Approximate values from a learned model.

| Compound | Symmetry | Functional | Bulk modulus [GPa] |
|---|---|---|---|
| Hf3TlZn5 | R-3m, No. 166 | ML-r²SCAN+rVV10 | 118 |